Rough figures, taken from calculations and perturbed at random

At the approximate HSE06 level, Mg replacing a Zn atom next to the Zn vacancy in InGaZnO4 (P2/m) (an ordered alloy) (remark: the host may rearrange around Mg_Zn–v_Zn(+1); a lower state of Mg_Zn–v_Zn(+1) may be missing) shows a transition level below conduction band (+1/-2) of 1.81 eV.
According to approximate HSE06, interstitial H beside F replacing an O atom in rutile GeO2 has a binding energy in the neutral charge state of -0.36 eV.
According to approximate HSE06, the S_N-V_Al complex in 2H-AlN (remark: S_N–v_Al can rearrange into a lower defect; v_Al can rearrange into a lower defect) has a reaction energy gain for S_N(+1) + v_Al(-3) → S_N–v_Al(-2) of 3.9 eV.
At the approximate HSE06 level, Sn at a Hf site paired with a vacancy on the Hf site in monoclinic HfO2 (P21/c) (remark: Sn_Hf–v_Hf(-4) may not be converged; some electrons of Sn_Hf–v_Hf(-6) may be the host's own; Sn_Hf–v_Hf(-6) may not be converged; Sn_Hf–v_Hf can rearrange into a lower defect; the host may rearrange around Sn_Hf–v_Hf(-6)) shows a ε(-4/-6) above the valence band maximum of 5.25 eV.
According to approximate HSE06, a complex of a Hf_Si substitution and oxygen substituting for nitrogen in beta-Si3N4 (P63/m) (remark: the host may rearrange around Hf_Si–O_N(-1); the host may rearrange around O_N(-1)) has an energy lowering upon pairing, Hf_Si(0) + O_N(-1) → Hf_Si–O_N(-1) of 0.87 eV.
At the approximate HSE06 level, an indium atom occupying a gallium site beside a carbon atom occupying an oxygen site in monoclinic Ga2O3 shows a stabilization energy of the pair in C_O(-1) + In_Ga(0) → C_O–In_Ga(-1) of -0.05 eV.
According to approximate HSE06, F occupying one O site paired with a single Al atom replacing La at nearest-neighbour distance in hexagonal La2O3 has a pair binding energy (Al_La(-1) + F_O(+1) → Al_La–F_O(0)) of 0.57 eV.
At the approximate HSE06 level, N on O's site next to a vacancy of O in alpha-Al2O3 (R-3c) shows a transition level below conduction band (+4/+3) of 6.98 eV.